1. YGaO3 (Pnma), Mg on Y's site, in the growth that favours it most: ML-r2SCAN with HSE06 band edges (remark: further charges may be stable) formation energy with Fermi level in mid gap 0.51 eV
2. Mo<sub>2</sub>Si<sub>5</sub> (I4/mmm, No. 139): ML-DFT-r2SCAN predicted band gap 0.00 eV
3. HfAg<sub>4</sub>SnHg<sub>2</sub>Te<sub>2</sub>Se<sub>6</sub> (Cm, No. 8), (010) slab: an ML model of the study of adsorption in HSE06 (starting from r2SCAN's structures) adsorption energy of S by HSE06 0.43 eV
4. MgAsS3 (P21/c), at 300 K: ML-r2SCAN+rVV10 isotopically pure lattice thermal conductivity 3.10 W/(m K)